Estimates from a network trained on simulations for known or invented materials:

* non-crystalline Si22.6Sr10.7Al5O57.9N3.7: ML-r2SCAN (remark: a learned potential made the glass) formation energy -3.0 eV/atom
* non-crystalline S-Si-As-Ga (27 at.% Si, 22 at.% As and 20 at.% Ga, balance S): ML-r2SCAN+D3 (remark: a learned potential made the glass) formation energy -0.3 eV/atom
* non-crystalline Te-Ga-Ge (11 at.% Ga and 5 at.% Ge, balance Te): ML-r2SCAN+D3 (remark: a learned potential made the glass) formation energy 0.0 eV/atom
* amorphous As85Y15 oxide: ML-r2SCAN (remark: a learned potential made the glass) formation energy -2.1 eV/atom